formula, symmetry, system, method, remark, result
Ir3Tl gate electrode on a-HfO2, -, -, ML-DFT (r2SCAN), a learned potential made the glass; this method failed a lab check, metal gate effective work function 4.31 eV
Tm2O2(SeO4), "C2/c, no. 15", 300 K, ML-DFT (r2SCAN), -, lattice thermal conductivity κ_pure of isotopically pure material 3.7 W/(m·K)
NiRuPt2, "Pmmm, no. 47", -, ML-DFT (r2SCAN), -, plasma energy ħω_p 5.94 eV
Ti3BeInRe3Os, "P1, no. 1", (01-1) facet, ML-DFT (r2SCAN), -, surface formation energy 2.53 J/m²
glassy Si69N31 (2.757 g/cm3), -, -, ML-r2SCAN+rVV10, a learned potential made the glass, energy of formation -0.39 eV/atom
BaHfSi2O7, "C2, no. 5", -, ML-r2SCAN+rVV10, -, hole effective mass 2.96 m_e
Ni3Pb2S2, R-3m, -, ML-r2SCAN+rVV10, -, formation energy per atom -0.37 eV/atom
BaPr2MnSe5, I4/mcm, "(101) surface, from the bulk band edges", ML-hybrid DFT (HSE06), 4f levels left out, ionization potential 5.33 eV